Approximate values: calculated results with some random noise added.

Approximate HSE | vacancy-assisted diffusion of substitutional S on O sites in θ-aluminum(III) oxide (neutral charge state) (remark: At the highest saddle the closed shell isn't the lowest electronic state) | energy of the highest saddle point for an impurity jump | about 4.30 eV
Using approximate r²SCAN, we find that the diffusional activation energy for In migration by the vacancy mechanism in Ir (Fm-3m, fcc, on Ir's site, paired with a vacancy of Ir) is 3.92 eV.
Modelling a Σ5(310) copper grain boundary with carbon occupying interstitial position 1 with approximate r²SCAN, one finds that the segregation energy per defect is -0.74 eV.
Note that the approximate r²SCAN segregation energy per defect for Mo Σ11(113) GB + 2 vacancies (open site and tight site) is -2.82 eV.
Going by approximate r²SCAN, the (-1/0) level relative to the valence band maximum for C on Si's site next to interstitial Cl in diamond cubic Si (Fd-3m) (remark: the host may rearrange around C_Si–Cl_i(0)) should be about 1.0 eV.
In the approximate r2SCAN with hybrid band edges description of the GaN/amorphous Hf$_{0.9}$Mg$_{0.1}$O$_{1.9}$ interface (remark: a learned potential made the glass; this method failed a lab check: barrier for electrons), the conduction band offset (Hf$_{0.9}$Mg$_{0.1}$O$_{1.9}$ relative to GaN) is about 2.11 eV.
Based on approximate HSE, the ΔE$_m$ for 3D migration for interstitial Ag (Ag$_{i}$) diffusion in 3C-carborundum (1+ charge state) is estimated at 1.2 eV.
In this work, the segregation energy from bulk Si$_{0.5}$Ge$_{0.5}$ for Se in place of Ge or Si at the interface of Si0.5Ge0.5 on Si(111) (1.95×10¹⁴ per cm²) (remark: the alloy is an ordered stand-in) at the approximate HSE level is 0.1 eV.
Applied to vacancy-assisted diffusion of substitutional Mn on Co sites in hcp cobalt metal, approximate r²SCAN gives the diffusional activation energy as about 2.9 eV.
Here the segregation energy ΔE$_{seg}$ vs. bulk for P for Si in plane 3 (site 1, with 1 Ge and 3 Si as neighbours) at a contact of amorphous Ti0.50(Si,Ge)0.50 on Si0.5Ge0.5, wide sample 10 is given by approximate r2SCAN (VASP, relaxed) as -0.8 eV.
For vanadium solute in Cu at 450 K, the segregation energy at the most favourable site at the approximate r²SCAN level of theory is about -0.5 eV.
The valence-band offset (WS$_2$ minus YOBr) for a vertical YOBr/WS$_2$ heterostructure of monolayers (remark: this method failed a lab check: barrier for holes), according to approximate r2SCAN+rVV10 with HSE06 band edges, is 1.89 eV.
The segregation energy from bulk In$_{0.5}$Al$_{0.5}$P for selenium occupying the phosphorus site at the boundary between the In$_{0.5}$Al$_{0.5}$P layer and the underlying In$_{0.5}$Ga$_{0.5}$P(001) (1.55·10¹⁴ at./cm²), according to approximate r²SCAN, is about -0.01 eV.
The approximate r²SCAN prediction for the diffusional activation energy of vacancy-assisted diffusion of substitutional Ge on Co sites in hcp cobalt metal is 2.63 eV.
For reference, the approximate r2SCAN with HSE06 band edges p-SBH for Hf2Au on AlGaAs2(001) (remark: this method failed its lab check) is about 1.2 eV.
For P on Si's site next to interstitial C in diamond cubic Si (Fd-3m), the binding energy E$_b$ (energy cost of separating the pair) for neutral pair from neutral constituents expected from approximate HSE is 1.37 eV.
